Estimated by a model fitted to DFT

a W(110) (Im-3m)/Si2N2O(010) (Cmc21) stack was studied in surrogate r2SCAN+rVV10 (remark: this method failed a lab check: work of separation), where its interface separation energy equals 2.62 J/m2.
a LaMg(110) (Pm-3m)/CaZrO3(010) (Pnma) stack was studied in surrogate r2SCAN+rVV10 (remark: this method failed a lab check: work of separation), where its interface separation energy equals 1.4 J/m2.
an YSi(010) (Cmcm)/La(0001) (P63/mmc) stack was studied in surrogate r2SCAN+rVV10, where its interface separation energy equals 1.78 J/m2.
Within surrogate r2SCAN+rVV10, a Co2MnSi(110) (Fm-3m)/Zr3Al3C5(0001) (P63/mmc) stack is found to have an interface separation energy of 3.07 J/m2.